Approximate values: calculated results with some random noise added.

In this work, the metastable transition level below conduction band (+3/+2) for a complex of a substitutional oxygen impurity at the phosphorus site and phosphorus on the indium site (O_P–P_In) in ZB InP at the approximate HSE06 level is 0.22 eV.
Applied to a complex of a substitutional carbon impurity at the nitrogen site and a substitutional yttrium impurity at the aluminum site (C_N–Y_Al) in wurtzite AlN, approximate HSE06 gives the metastable transition level below conduction band (+1/0) as about 5.1 eV.
For reference, the approximate HSE06 metastable transition level below conduction band (+3/+2) for a complex of a substitutional carbon impurity at the oxygen site and a substitutional strontium impurity at the hafnium site (C_O–Sr_Hf) in monoclinic HfO2 is 3.48 eV.
Within approximate HSE06, the metastable transition level below conduction band (+3/+2) for As on N's site next to Mg on Ga's site in wurtzite GaN (P63mc) (remark: As_N–Mg_Ga(+3) has rearranged away from the named sites; As_N–Mg_Ga can rearrange into a lower defect) comes to 2.54 eV.
For a system consisting of a complex of a substitutional hafnium impurity at the silicon site and sodium in an interstitial position (Hf_Si–Na_i) in alpha-quartz SiO2 (remark: the host may rearrange around Hf_Si–Na_i(-1)), the approximate HSE06 metastable transition level below conduction band (0/-1) is 2.6 eV.
